Estimates from a network trained on simulations for real and hypothetical materials (not simulated directly)

* Si47Ta53 glass (mass density 2.911 g cm⁻³): ML-r2SCAN+rVV10 (remark: a learned potential made the glass) formation energy relative to the pure elements 0.08 eV per atom
* strontium palladium vanadium oxide (SrPdV2O8) [P-3], 300 K: ML-r2SCAN lattice contribution to thermal conductivity in the isotopically pure limit 1.71 W/m-K
* intermetallic Ru3Ti7 [Im-3m], (111) slab: ML-RPBE carbon adsorption energy calculated with the RPBE functional 0.72 eV
* silver beryllium tin selenide (Ag2BeSnSe4) [I-4]: ML-r2SCAN and r2SCAN+rVV10 ε(0) 10.7
* Ga(010)/1L PdSe2 junction: ML-r2SCAN+rVV10 unrelaxed work of separation W_sep 2.38 J/m2
* monolayer BiOI on W(100): ML-r2SCAN+rVV10 unrelaxed work of separation W_sep 1.19 J/m2
* SbSeBr [P63/mcm]: ML-r2SCAN+rVV10 (remark: without LO-TO splitting) highest-frequency Γ mode without LO–TO splitting 217 cm⁻¹
* Cd2 Ce6 H3 Na3 O13 Ti1 [I-4]: ML-r2SCAN+U (remark: without LO-TO splitting) highest-frequency Γ mode without LO–TO splitting 1520 cm⁻¹
* ErBi on AlGaSb2(001): ML-r2SCAN with HSE06 band edges (remark: this method failed a lab check; 4f levels left out) Schottky barrier Φ_n 0.41 eV
* LiMoO2(NbO4) [Pna21]: ML-r2SCAN hole mass 3.9 m_e
* H1 P1 Rb1 Se3 [C2/m], 300 K: ML-r2SCAN+rVV10 lattice contribution to thermal conductivity in the isotopically pure limit 0.61 W/m-K
* strontium germanide (Sr2Ge) [Fm-3m], strontium vacancy migration, ion charge: 2, path: the easiest: ML-r2SCAN on a learned potential's paths migration energy barrier 0.50 eV
* amorphous SiO2/HfO2 stack with an oxide layer whose cations are 50% boron and 50% lithium: ML-r2SCAN (remark: a learned potential made the glass; this method failed a lab check; the HfO2 is largely crystalline) gate threshold voltage shift -0.714 V
* Ge2 S1 Te1 [P2_1/m]: ML-r2SCAN and r2SCAN+rVV10 ε_∞ 21.7
* Sb3Si3Nb [Cmcm]: ML-r2SCAN+rVV10 rigidity modulus 52 GPa
* intermetallic SrCa2Al2 [R3m]: ML-r2SCAN formation energy per atom -0.17 eV per atom